Values estimated by a neural network for materials that may not exist:

| formula | space group | method | result |
|---|---|---|---|
| IrZn | P4/mmm, #123 | ML-r2SCAN meta-GGA | mean linear CTE at 300 K 9.8 10⁻⁶/K |
| Tb2SiO4Se | Pbcm | ML-r2SCAN meta-GGA | mean linear CTE at 300 K 9.3 10⁻⁶/K |
| BaPbV2O7 | Pc, #7 | ML-r2SCAN, quasi-harmonic to first order | mean linear thermal expansion coefficient at 300 K from r2SCAN 12.5 10⁻⁶/K |
| MnGe2 | C2/m, #12 | ML-r2SCAN, quasi-harmonic to first order | mean linear thermal expansion coefficient at 300 K from r2SCAN 19.3 10⁻⁶/K |
| holmium orthotantalate | I-4m2, #119 | ML-r2SCAN meta-GGA | mean linear CTE at 300 K 2.6 10⁻⁶/K |
| Li4Ba3Ge2N6 | C2/m | ML-r2SCAN, quasi-harmonic to first order | mean linear thermal expansion coefficient at 300 K from r2SCAN 14.8 10⁻⁶/K |
| AcBrClF | R3m | ML-r2SCAN, quasi-harmonic to first order | mean linear thermal expansion coefficient at 300 K from r2SCAN 20.2 10⁻⁶/K |
| Li3Hf6Th10Sb15 | P-4m2 | ML-r2SCAN, quasi-harmonic to first order | mean linear thermal expansion coefficient at 300 K from r2SCAN 9.6 10⁻⁶/K |
| V2AlN | P63/mmc, #194 | ML-r2SCAN, quasi-harmonic to first order | mean linear thermal expansion coefficient at 300 K from r2SCAN 7.7 10⁻⁶/K |
| Ba2TiNb2WO12 | P1 | ML-r2SCAN, quasi-harmonic to first order | mean linear thermal expansion coefficient at 300 K from r2SCAN 8.0 10⁻⁶/K |
| Pb(O2)3 | C2/c, #15 | ML-r2SCAN meta-GGA | mean linear CTE at 300 K 33.8 10⁻⁶/K |
| Pd2Zn | P-62m, #189 | ML-r2SCAN, quasi-harmonic to first order | mean linear thermal expansion coefficient at 300 K from r2SCAN 14.3 10⁻⁶/K |
| Tm4Ga9Sn3Ru4 | P42/mmc | ML-r2SCAN, quasi-harmonic to first order | mean linear thermal expansion coefficient at 300 K from r2SCAN 11.3 10⁻⁶/K |
| Mg5VN5 | Pbcm, #57 | ML-r2SCAN, quasi-harmonic to first order | mean linear thermal expansion coefficient at 300 K from r2SCAN 8.7 10⁻⁶/K |
| CaMoC2 | P63/mmc, #194 | ML-r2SCAN meta-GGA | mean linear CTE at 300 K 8.3 10⁻⁶/K |
| Nb2Si2Pd3Pt | P21/m, #11 | ML-r2SCAN meta-GGA | mean linear CTE at 300 K 9.0 10⁻⁶/K |